Surrogate-model predictions

## FePt (100) grown on B13C2 (01-12)
ML-estimated r2SCAN+rVV10 results
work of separation per unit area: 4.23 J/m2

## Sm (0001) grown on Nd (0001)
ML-estimated r2SCAN+rVV10 results
work of separation per unit area: 1.93 J/m2

## Pnma Na2S5(110) on F-43m CuI(110)
ML-estimated r2SCAN+rVV10 results
work of separation per unit area: 0.38 J/m2

## AlPO4 (0001) grown on TeO3 (0001)
ML-estimated r2SCAN+rVV10 results
work of separation per unit area: 2.96 J/m2

## Fm-3m Cu(100) on Pm-3m ThRh3(110)
ML-estimated r2SCAN+rVV10 results
work of separation per unit area: 3.62 J/m2

## CaO2 (001) grown on RbI (100)
ML-estimated r2SCAN+rVV10 results
work of separation per unit area: 0.25 J/m2

## Pnma ZrGe(001) on Im-3m Cr(100)
ML-estimated r2SCAN+rVV10 results
work of separation per unit area: 2.43 J/m2

## TiSi2 (001) (Cmcm) grown on CrB4 (100)
ML-estimated r2SCAN+rVV10 results
work of separation per unit area: 3.91 J/m2